Machine-learning estimates, not calculations

Ca-ended CaTiO₃(010) with a Li(110) overlayer / ML-predicted r2SCAN+rVV10 (remark: this method failed a lab check: a work of adhesion's change between two substrates) / work of separation 1 J m-2
MoSi₂(001) (I4/mmm) with an As(0001) (R3̄m) overlayer / ML-predicted r2SCAN+rVV10 / work of separation 1 J m-2